Estimates for ideal, clean interfaces

Crystal & Functional & Work of separation [J/m²] \\
\hline
film of MnPt(001) on FeB(210) & ML-r2SCAN+rVV10 & 3.98 \\
P42/nmc HfO2(001) on Pnma BaH2(100) & ML-r2SCAN+rVV10 & 1.27 \\
film of ScS(100) on HfIr₃(110) & ML-r2SCAN+rVV10 & 3.07 \\
film of Al(111) on Sc₃InN(110) & ML-r2SCAN+rVV10 & 1.81 \\